Machine-learning estimates, not calculations

We ran ML-estimated r2SCAN+rVV10 on a film of Ti₂O (011̄1) (P3̄m1) on ScPt₃ (100) (Pm3̄m) and found that its ideal work of separation (W_sep) is 4.41 J m⁻².

We ran ML-estimated r2SCAN+rVV10 on R-3 YI3(0001) on Fm-3m ZrO2(111) and found that its ideal work of separation (W_sep) is 0.31 J m⁻².